ML-DFT-HSE06 predicts that Mn3Cr3V2O16 (P1) has a predicted band gap E_g of 1.6 eV. ML-r2SCAN+rVV10 predicts that Cs5Te3 (I4/m) has a formation energy from the elements of -1.2 eV atom⁻¹. ML-r2SCAN with HSE06 band edges gives V3Ir in contact with β-Ga2O3(100) (remark: this method failed a lab check) a φ_Bn of 0.3 eV. ML-DFT-r2SCAN predicts that Sc9In2Cu3Ge3C4 (Pmn2_1) has a modulus of rigidity of 67 GPa. an ML model of a dielectric-dependent hybrid + SOC gives β-Al0.25In0.25Ga1.5O3/β-Al0.5Ga1.5O3 on β-Al1.25Ga0.75O3(−201) (remark: this method failed a lab check) an E_v(first layer) - E_v(second layer) of 0.2 eV. ML-DFT-r2SCAN predicts that Nb2RhZn3 (P63/mmc) has a predicted band gap E_g of 0.0 eV. ML-DFT-r2SCAN predicts that the TiPtZn(10-10) surface (P-3m1) has a surface energy σ of 1.8 J m-2. ML-r2SCAN+rVV10 predicts that a film of nickel monosilicide (001) on K2HgO2(001) (remark: this method failed a lab check) has a work of separation of 1.2 J m-2. ML-r2SCAN+rVV10 with HSE06 band edges gives a lithium bromide (100)/HgCdTe2(100) [zincblende (110)] stack an E_v(film) - E_v(substrate) of -2.0 eV. ML-r2SCAN with HSE06 band edges predicts that YPd3 on In2AsP(110) (remark: this method failed a lab check) has a φ_Bn of -0.1 eV. ML-DFT-r2SCAN predicts that PtHfO4 (P2/m) (remark: without LO-TO splitting) has a top zone-centre optical mode of 750 cm-1. ML-DFT-r2SCAN predicts that Hf2Be2C3 (P-3m1) has a ρ(300 K) of 17 micro-ohm cm. ML-DFT-r2SCAN predicts that the C17H18O2(010) surface (P2_1) (from the bulk band edges) has a valence band maximum below the vacuum level of 5.3 eV. ML-HSE06 + SOC predicts that a Hg0.125Zn0.875Te/In0.625Al0.375As0.875P0.125 heterostructure, strained to InAs (001) (remark: this method failed a lab check) has an E_c(second layer) - E_c(first layer) of -0.8 eV. ML-DFT-r2SCAN gives Sc2AsGa (P4/mmm) a modulus of rigidity of 47 GPa. ML-DFT-HSE06 gives BaGd2SrO5 (Pnma) a predicted band gap E_g of 4.6 eV. ML-DFT-r2SCAN predicts that ordered Cs0.25K0.25Na0.5Ag3SiO4 (I4/m) has a bulk modulus B of 71 GPa. ML-r2SCAN+rVV10 with HSE06 band edges predicts that a calcium selenide (100)/RbTmO2(0001) stack (remark: 4f levels left out) has an E_v(film) - E_v(substrate) of -2.2 eV. ML-DFT-r2SCAN predicts that Ba9Sr16Cd34In12 (R3m) has a modulus of rigidity of 19 GPa. ML-DFT-r2SCAN predicts that Hf2Mg2Zn4SbPt10 (P4/mmm) has a ρ(300 K) of 16 micro-ohm cm. ML-DFT-r2SCAN predicts that CoAgSnSe3 (Cmcm) has a formation energy from the elements of -0.2 eV atom⁻¹. ML-DFT-r2SCAN predicts that a Ru3Si electrode on amorphous alumina (remark: a learned potential made the glass) has a work of separation with slabs frozen at the interface geometry of 1.4 J m-2. ML-DFT-HSE06 predicts that F vacancy in FrBa2Zn2F9 (R3m) (remark: further charges may be stable) has a transition level ε(+/0) measured from the VBM of 5.6 eV. ML-r2SCAN, quasi-harmonic to first order gives ZnMn4O5 (I4/mmm) a mean linear thermal expansion coefficient at 300 K from r2SCAN of 12 ×10⁻⁶ K⁻¹.